Output of a DFT surrogate for materials that may not exist (not first-principles results):

At the ML-r²SCAN shifted to the HSE06 gap level, GaLa4SbS9 (space group Aea2) shows an ideal solar conversion efficiency of a 0.5 micron thick PV cell without phonon-assisted absorption of 2.5 %.

According to ML-HSE06 + spin-orbit coupling, the In0.375Al0.625As0.625P0.375–ZnMgSe (Zn content 56.25%) heterointerface grown on GaAs(110) has a predicted energy gap of Zn0.5625Mg0.4375Se of 2.76 eV.

At the ML-r²SCAN with HSE06 band edges level, Se_As in FeAs2 (space group Pnnm) (at the defect's most favorable μ limit) (remark: further charges may be stable) shows a charge-state +1 formation energy (E_F at the VB maximum) of -0.39 eV.

At the ML-r2SCAN level, Pt7La3C2 (space group C2/m) shows an ω_p,min of 2.18 eV.

At the ML-r2SCAN level, Zn2AgSc3 (space group P-3m1) shows an E_form (SOC) of -0.38 eV per atom.

At the ML-r2SCAN level, Mn8CrTi3 (space group P1) shows a magnetization of 0.112 T.

At the ML-r²SCAN+rVV10 with HSE06 band edges level, tetragonal BaTiO3(100) covered by SiO2(001) [P4_12_12] shows an electron barrier from BaTiO3 into SiO2 of 2.88 eV.

According to ML-r²SCAN+rVV10, ordered GaP0.125As0.875 (space group F-43m) has a predicted band gap with SOC of 0.98 eV.

According to ML-r²SCAN+rVV10 shifted to the HSE06 gap, ZrAg2Rb2Se2S2 (space group R3m) has an optical anisotropy Δn in the long-wavelength limit of 0.097.

According to ML-r2SCAN, Al9Ta2Y3 (space group R-3) has a small-sphere absorption in water over the 400–700 nm range of 13.0 μm²/μm³.

At the ML-r²SCAN shifted to the HSE06 gap level, SnV2GeO8F2 (space group C2/m) shows an optical anisotropy Δn in the long-wavelength limit of 0.177.

According to ML-r2SCAN, Ga7AsN8 (space group Cmc21) has a predicted band gap volume deformation potential of -4.50 eV.